A fitted model's guesses for materials that may not exist (not simulated directly)

We ran ML-HSE on an iron dopant on a mercury site (FeHg) in Cu2HgGeSeS3 in Cm (remark: further charges may be stable) and found that its (-1/0) acceptor level above the valence band is 1.18 eV.
We ran ML-r2SCAN+rVV10 on Na2Tl2PbI6 in Pbam (remark: without LO-TO splitting) and found that its highest optical phonon frequency at Γ is 147 1/cm.
We ran ML-RPBE on the (311) surface of Li3In3Sn5 in P-43m and found that its ΔE_ads(OH) at the RPBE level is -0.90 eV.
We ran ML-r2SCAN+rVV10 with HSE06 band edges on WSe2 monolayer on a RuO2(110) electrode (remark: this method failed a lab check) and found that its electron barrier height is 1.63 eV.
When a nitrogen vacancy (VN) in C19H14NP in P-1 is calculated with ML-DD-RSH-CAM (remark: further charges may be stable), the (0/+1) donor level above the valence band is 1.03 eV.
We ran ML-r2SCAN+rVV10 with HSE06 band edges on the monoclinic CuAl(11-2)/orthorhombic Bi2TeO6(010) interface (remark: this method failed a lab check) and found that its electron barrier height is 0.21 eV.
When potassium carbodiimide in C2/m is calculated with ML-r²SCAN (remark: without LO-TO splitting), the highest optical phonon frequency at Γ is 2036 1/cm.
We ran ML-r2SCAN+rVV10 on tetragonal PrOI(001) on a BaS2(001) (I4/mmm) substrate (remark: this method failed a lab check) and found that its work of separation is 0.24 J m-2.
When the aragonite-type NdBO3(011)/orthorhombic Si2CN4(100) heterointerface is calculated with ML-r2SCAN+rVV10 with HSE06 band edges (remark: 4f levels left out), the valence band offset Ev(film) − Ev(substrate) is -0.85 eV.
When the (110) surface of CaPd2 in Fd-3m is calculated with ML-RPBE, the ΔE_ads(CO) at the RPBE level is -1.50 eV.
When ScTi8Co9Au2 in C2 is calculated with ML-r²SCAN, the E_form is -0.33 eV per atom.
We ran ML-r2SCAN+rVV10 on Tb5AsSe5 in P-4m2 (remark: 4f levels left out) and found that its estimated band gap Eg is 0.00 eV.
When amorphous Ga31Te40S29 is calculated with ML-r2SCAN with HSE06's shift (remark: a learned potential made the glass; this method failed a lab check), the estimated optical band gap Eg from the Tauc plot is 0.92 eV.
We ran ML-r2SCAN+rVV10 with HSE06 band edges on an oxygen self-interstitial (O_i) in Ba2PbUO6 in R-3 (remark: further charges may be stable) and found that its (0/+1) donor level above the valence band is 0.36 eV.
When Mg2ZrS4 in Cmcm is calculated with ML-r2SCAN+rVV10, the rigidity modulus is 44.7 GPa.
When ordered W0.5Mo0.5SeS in P-6m2 is calculated with ML-r2SCAN and r2SCAN+rVV10, the low-frequency dielectric constant is 12.0.
When largely disordered Al3Ti on amorphous HfO2 is calculated with ML-r²SCAN (remark: a learned potential made the glass; this method failed a lab check), the EWF is 3.56 eV.
We ran ML-r2SCAN+rVV10 on Ge3Nb2S11 in P2_1/c and found that its conduction-band effective mass is 1.91 mₑ.
We ran ML-r2SCAN+rVV10 on Ti24BeGa7Se48 in R-3 and found that its compression modulus is 50.8 GPa.
When Y3Tc on amorphous ZrO2 is calculated with ML-r²SCAN (remark: a learned potential made the glass), the work of adhesion Wad for rigid separation is 4.12 J m-2.
When La24Zn2Sn6Pt13 in C2/m is calculated with ML-r²SCAN, the plasma frequency ωp is 1.61 eV.
We ran ML-HSE06 on a learned potential's paths on oxygen vacancy diffusion in Yb3YO6 in Ia-3 (ion charge: -2, path: the easiest) and found that its Em is 0.86 eV.
When a neutral scandium vacancy (VSc) in ScRu3B4 in Cmcm (Sc-rich regime) is calculated with ML-r²SCAN, the E_f is 4.24 eV.
We ran ML-r²SCAN on Ba3Al2 in Cmmm and found that its estimated band gap Eg is 0.00 eV.
We ran ML-HSE06 with spin-orbit coupling where it matters, over all directions on Lu3FeO6 in I4/mmm and found that its conduction-band effective mass is 8.5 mₑ.
When the (0 0 1) surface plane of Ca12Y9Te8S16 in P2/m is calculated with ML-r²SCAN, the surface energy γ is 0.55 J m-2.
When the B2 TiTc(110)/cubic CaO(100) interface is calculated with ML-r2SCAN+rVV10 with HSE06 band edges (remark: this method failed a lab check), the electron barrier height is 1.63 eV.
We ran ML-r²SCAN on a neutral sulfur vacancy (VS) in HgPt35S36 in Pmmm (S-rich regime) and found that its E_f is 3.06 eV.
We ran ML-r2SCAN+rVV10 with HSE06 band edges on Li on Mg's site in AcMgAgP2 in P3m1 (in the growth that favours it most) (remark: further charges may be stable) and found that its defect formation enthalpy with the Fermi energy at midgap is 0.12 eV.
We ran an ML model of a learned potential on amorphous Ga11S19Te70 and found that its density ρ is 5.21 g cm⁻³.
We ran ML-r²SCAN on a dilute Zr solute in Hf in P6/mmm and found that its enthalpy of dissolution of the solute from its elemental form is 0.09 eV.
When Na2LiAs in Cmcm is calculated with ML-r²SCAN, the low-frequency dielectric constant is 13.9.